Neural-network predictions for materials that may not exist (not calculations):

[ML-r2SCAN+rVV10] amorphous P2O5–Al2O3 (82 mol% P2O5, 18 mol% Al2O3) (remark: a learned potential made the glass): formation energy E_f = -2.44 eV/atom